Learned estimates of DFT results for known or invented materials (not first-principles results)

[ML-r2SCAN] LiFe3GePd9 [P4/mmm]: Im ε_inter at ħω = 1 eV = 45.1
[ML-r2SCAN] intermetallic La2CuGa [Fm-3m]: Im ε_inter at ħω = 1 eV = 35.3
[ML-r2SCAN] Nb12P7 (niobium phosphide) [P-6]: Im ε_inter at ħω = 1 eV = 51.4
[ML-r2SCAN] intermetallic LaMg4Ru2Rh2 [Pmma]: Im ε_inter at ħω = 1 eV = 35.6
[ML-r2SCAN] intermetallic MnCoIrGa [F-43m]: Im ε_inter at ħω = 1 eV = 21.7
[ML-r2SCAN] intermetallic La2Ni3Zn [Fmmm]: Im ε_inter at ħω = 1 eV = 33.4
[ML-r2SCAN] intermetallic Sr4Cd3Au2 [C2/m]: Im ε_inter at ħω = 1 eV = 32.3
[ML-r2SCAN] intermetallic Ti8PdAu3 [P4/mmm]: Im ε_inter at ħω = 1 eV = 35.7
[ML-r2SCAN] intermetallic LaNi2Ga3 [Cmcm]: Im ε_inter at ħω = 1 eV = 32.5
[ML-r2SCAN] intermetallic CeIrPd8Pt [Fmmm]: Im ε_inter at ħω = 1 eV = 55.9
[ML-r2SCAN] intermetallic Sc3Rh2Zn3 [Cmcm]: Im ε_inter at ħω = 1 eV = 39.4
[ML-r2SCAN] intermetallic Zr2Pt2Ga [C2/c]: Im ε_inter at ħω = 1 eV = 43.3
[ML-r2SCAN] LuRu2TbTi2Zr2 [Fm-3m]: Im ε_inter at ħω = 1 eV = 34.4
[ML-r2SCAN] AsRh2Si [Pmc21]: Im ε_inter at ħω = 1 eV = 8.6
[ML-r2SCAN] intermetallic Nb6TaRu5 [P4/nmm]: Im ε_inter at ħω = 1 eV = 45.3
[ML-r2SCAN] Ca4Ga2Bi [I-4m2]: Im ε_inter at ħω = 1 eV = 18.1
[ML-r2SCAN] intermetallic Ba3Ga4Al7 [C2/m]: Im ε_inter at ħω = 1 eV = 38.0
[ML-r²SCAN+rVV10] Ba2Bi8HgIn2Na6 [Amm2]: Im ε_inter at ħω = 1 eV = 11.0
[ML-r2SCAN] Ba2Rh4AuAs3 (barium rhodium gold arsenide) [P-4m2]: Im ε_inter at ħω = 1 eV = 27.8
[ML-r2SCAN] intermetallic Mg2NbIr2 [Cmmm]: Im ε_inter at ħω = 1 eV = 24.0
[ML-r2SCAN] intermetallic Mg8In3AgPd2 [Amm2]: Im ε_inter at ħω = 1 eV = 50.9
[ML-r2SCAN] intermetallic Ta8W [I4/mmm]: Im ε_inter at ħω = 1 eV = 13.0
[ML-r2SCAN] intermetallic Ag3Au4 [Immm]: Im ε_inter at ħω = 1 eV = 9.6
[ML-r²SCAN+rVV10] As2PdSe6 [P2/m]: Im ε_inter at ħω = 1 eV = 15.4
[ML-r2SCAN] BaPt2Sb2 (barium platinum antimonide) [C2/m]: Im ε_inter at ħω = 1 eV = 21.9
[ML-r2SCAN] LaMg9Pd3 [C2/m]: Im ε_inter at ħω = 1 eV = 42.4
[ML-r2SCAN] Dy2TiCo4Ge (dysprosium titanium cobalt germanide) [P4/n]: Im ε_inter at ħω = 1 eV = 23.0
[ML-r2SCAN] CaAuZn11 [C2/m]: Im ε_inter at ħω = 1 eV = 49.7
[ML-r2SCAN] intermetallic Ba2Pd6SnBi [C2/m]: Im ε_inter at ħω = 1 eV = 21.7
[ML-r2SCAN] CuTi2S4 (copper titanium sulfide) [Fd-3m]: Im ε_inter at ħω = 1 eV = 7.2
[ML-r2SCAN] SrZrB12 (strontium zirconium boride) [P21/m]: Im ε_inter at ħω = 1 eV = 8.3
[ML-r2SCAN] intermetallic Y5Mg4Ga [P4/mmm]: Im ε_inter at ħω = 1 eV = 22.9